Output of a DFT surrogate for real and hypothetical materials (not simulated directly):

We ran ML-r2SCAN with HSE06 band edges on Pd2Ga on InAlAs2(001) (remark: this method failed a lab check) and found that its E_F − E_v at the interface is 0.7 eV.

We ran ML-r2SCAN with HSE06 band edges on a MoIr/gallium nitride (10-10) stack (remark: this method failed a lab check) and found that its E_F − E_v at the interface is 2.1 eV.

When YZn12 on 4H-SiC(0001) is calculated with ML-r2SCAN with HSE06 band edges (remark: this method failed a lab check), the E_F − E_v at the interface is 1.7 eV.

When a HfPd₃/silicon(111) stack, with Sr segregation is calculated with ML-r2SCAN with HSE06 band edges (remark: this method failed a lab check), the E_F − E_v at the interface is 0.6 eV.

We ran ML-r2SCAN with HSE06 band edges on a Ti₂Pd/β-Ga₂O₃(-201) stack (remark: this method failed a lab check) and found that its E_F − E_v at the interface is 4.5 eV.

We ran ML-r2SCAN with HSE06 band edges on a Zr₆FeAl₂/cadmium sulfide (000-1) stack (remark: this method failed a lab check) and found that its E_F − E_v at the interface is 2.0 eV.

We ran ML-r2SCAN with HSE06 band edges on Nb4N5 on InAlAs2(001) (remark: this method failed a lab check) and found that its E_F − E_v at the interface is 0.7 eV.

We ran ML-r2SCAN with HSE06 band edges on an Y₃Si₅/AlGaN₂(10-10) stack (remark: this method failed a lab check) and found that its E_F − E_v at the interface is 2.7 eV.

We ran ML-r2SCAN with HSE06 band edges on Cr on Si(001) (remark: this method failed a lab check) and found that its E_F − E_v at the interface is 0.6 eV.

When a RhSn/gallium nitride (0001) stack is calculated with ML-r2SCAN with HSE06 band edges (remark: this method failed a lab check), the E_F − E_v at the interface is 2.3 eV.

When a titanium monoantimonide/SiGe(110) stack is calculated with ML-r2SCAN with HSE06 band edges (remark: this method failed a lab check), the E_F − E_v at the interface is 0.5 eV.

When a RhIn/O-terminated diamond(111) stack is calculated with ML-r2SCAN with HSE06 band edges (remark: this method failed a lab check), the E_F − E_v at the interface is 1.3 eV.

When a dicalcium nitride/zinc oxide (000-1) stack is calculated with ML-r2SCAN with HSE06 band edges (remark: this method failed a lab check), the E_F − E_v at the interface is 2.4 eV.

When a Ta₂Co/indium phosphide (100) stack is calculated with ML-r2SCAN with HSE06 band edges (remark: this method failed a lab check), the E_F − E_v at the interface is 0.9 eV.

We ran ML-r2SCAN with HSE06 band edges on a Ca₅Au₂/silicon(110) stack (remark: this method failed a lab check) and found that its E_F − E_v at the interface is 0.6 eV.

We ran ML-r2SCAN with HSE06 band edges on an YCo₂/gallium nitride (0001) stack (remark: this method failed a lab check) and found that its E_F − E_v at the interface is 2.4 eV.

When a ZrGa₂/silicon(100) stack, with W segregation is calculated with ML-r2SCAN with HSE06 band edges (remark: this method failed a lab check), the E_F − E_v at the interface is 0.8 eV.

When a platinum monobismuthide/O-terminated diamond(111) stack is calculated with ML-r2SCAN with HSE06 band edges (remark: this method failed a lab check), the E_F − E_v at the interface is 1.2 eV.

When a palladium hydride/H-terminated diamond(100) stack is calculated with ML-r2SCAN with HSE06 band edges (remark: this method failed a lab check), the E_F − E_v at the interface is 0.4 eV.

When Au on AlN(0001) is calculated with ML-r2SCAN with HSE06 band edges (remark: this method failed a lab check), the E_F − E_v at the interface is 3.1 eV.

We ran ML-r2SCAN with HSE06 band edges on a zirconium monogermanide/AlGaAs₂(110) stack (remark: this method failed a lab check) and found that its E_F − E_v at the interface is 1.0 eV.

When a RhGa/silicon(100) stack, with Ga segregation is calculated with ML-r2SCAN with HSE06 band edges (remark: this method failed a lab check), the E_F − E_v at the interface is 0.5 eV.

When a MgAg/aluminum nitride (10-10) stack is calculated with ML-r2SCAN with HSE06 band edges (remark: this method failed a lab check), the E_F − E_v at the interface is 2.9 eV.

When a Ni₃Sb/zinc oxide (10-10) stack is calculated with ML-r2SCAN with HSE06 band edges (remark: this method failed a lab check), the E_F − E_v at the interface is 2.4 eV.